Estimated by a model fitted to DFT

Within ML-predicted r²SCAN+rVV10, the Co(0001)/Ta2O5(110) interface (remark: this method failed a lab check: a work of adhesion's change between two substrates) is found to have a work of separation of 1.24 J/m².

CuAl2(110)/MoC(11-20) was studied in ML-predicted r²SCAN+rVV10, where its work of separation equals 3.42 J/m².

PaIr3(111)/tetragonal MoO2(101) was studied in ML-predicted r²SCAN+rVV10, where its work of separation equals 3.09 J/m².

CoSi(100)/Ag2SiS3(001) was studied in ML-predicted r²SCAN+rVV10 (remark: this method failed a lab check: work of separation), where its work of separation equals 1.06 J/m².

Within ML-predicted r²SCAN+rVV10, Fm-3m Pt(110) on R-3c GaF3(01-12) (remark: this method failed a lab check: work of separation) is found to have a work of separation of 0.65 J/m².

SrPd2(110)/Ir2Si(001) was studied in ML-predicted r²SCAN+rVV10, where its work of separation equals 3.34 J/m².

Within ML-predicted r²SCAN+rVV10, P63/mmc Tl(10-11) on P42/mnm IrO2(100) is found to have a work of separation of 1.64 J/m².

Within ML-predicted r²SCAN+rVV10, Y4C5(010)/TaAs2(20-1) is found to have a work of separation of 2.2 J/m².

Zr2N2S(0001)/hexagonal GaN(10-10) was studied in ML-predicted r²SCAN+rVV10, where its work of separation equals 1.44 J/m².

FeNi3(111)/PtSe2(0001) was studied in ML-predicted r²SCAN+rVV10, where its work of separation equals 1.77 J/m².

Within ML-predicted r²SCAN+rVV10, P63/mmc BaAgSb(10-10) on Fm-3m Cs2PtCl6(110) is found to have a work of separation of 0.96 J/m².

Mo(110)/CdSnAs2(101) was studied in ML-predicted r²SCAN+rVV10 (remark: this method failed a lab check: work of separation), where its work of separation equals 2.43 J/m².